amorphous Lu2O3-HfO2-ZrO2 (molar ratio 46:30.7:23.4) by ML-r2SCAN with HSE06's shift (remark: a learned potential made the glass; this method failed a lab check) -> predicted Tauc gap 5.32 eV